Formula, Symmetry, System, Method, Remark, Result
SiGe (110) with a ZrRu₂ overlayer, -, -, ML-r2SCAN, -, specific interface energy γi 0.0 J m-2
Zr4GeN2, Cmcm, (130) surface, ML-PBEsol, -, work function φ 3.6 eV
NiWSiO₆, "P1, no. 1", -, ML-r2SCAN, -, formation enthalpy -2.2 eV/atom
NaF3, P-3, "(10-10) surface, from the bulk band edges", ML-r2SCAN, -, ionization potential 9.1 eV
TaMoB, Cmcm, (001) surface, ML-r2SCAN, -, work function φ 3.9 eV
LaRe₂Si₂, "Imma, no. 74", -, ML-r2SCAN, -, formation enthalpy -0.5 eV/atom
MgSi₂N₂S₂ (0001) surface, "P3̄m1, no. 164", -, ML-r2SCAN, -, ionization potential 6.3 eV
Ni3TeO6-type Mn₂ScSbO₆, -, -, ML-r2SCAN+U, -, valence-band hole effective mass 6 m0
ordered Na₀.₅Li₀.₅B₃O₅, "C2/m, no. 12", -, ML-HSE06, -, high-frequency dielectric constant 2.3
HgSiN₂, "I4̄2d, no. 122", "interchange of one Hg atom and one Si atom, charge: 0", ML-r2SCAN, -, swap energy ΔE_swap for two nearby atoms 5.1 eV
AgFeGe₂O₆, "C2/c, no. 15", "vacancy-mediated O self-diffusion, ion charge: -2, path: the easiest", ML-HSE06 on a learned potential's paths, -, migration barrier Em 0.8 eV
Ta₂PtSe₆ homobilayer, -, -, ML-r2SCAN+rVV10, this method failed a lab check, work of adhesion (Wad) 0.34 J m-2
SbOCl₂, "C2, no. 5", -, ML-HSE06, -, high-frequency dielectric constant 4.2
PtNb5B2, I4/mcm, (001) surface, ML-r2SCAN, -, work function φ 4.4 eV
film of largely disordered CaPt on HfO₂, -, -, ML-r2SCAN, a learned potential made the glass; this method failed a lab check, "Φm,eff 3.5 eV"
HgAlIO₆, "P1̄, no. 2", -, "ML-r2SCAN, quasi-harmonic to first order", -, direction-averaged linear expansion coefficient αL(300 K) computed with the r2SCAN functional 7 10⁻⁶/K
1L PbI₂ on a Td-WTe₂ electrode, -, -, ML-r2SCAN+rVV10 with HSE06 band edges, this method failed a lab check, n-type Schottky barrier 0.4 eV
Al2Sb3As3Pd12Au12, Cmce, (001) surface, an ML model of the study of adsorption in HSE06 (starting from r2SCAN's structures), -, nitrogen adsorption energy calculated with the HSE06 hybrid functional 2.3 eV
orthorhombic SrV₂O₆ (100) grown on hexagonal Sr₃GaN₃ (0001), -, -, ML-r2SCAN+rVV10 with HSE06 band edges, -, valence-band edge of SrV₂O₆ above that of Sr₃GaN₃ -3.3 eV
amorphous Co48Zr35B12Mo5, -, -, ML-r2SCAN, a learned potential made the glass, density 7.7 g/cm³
Sb (0001)/PtCoO₂ (112̄0) interface, -, -, ML-r2SCAN+rVV10, this method failed a lab check, separation work 1.1 J m-2
Sc₄Ta₂Al₃C₃, "C2/c, no. 15", -, ML-r2SCAN, -, plasma frequency 2.8 eV
V2Fe2PCN, Cm, -, ML-r2SCAN, -, bulk modulus B0 192 GPa
Ru, "P6₃/mmc, no. 194", hafnium dissolved at low concentration, ML-r2SCAN, -, solution energy E_sol (elemental solute reference) -0.5 eV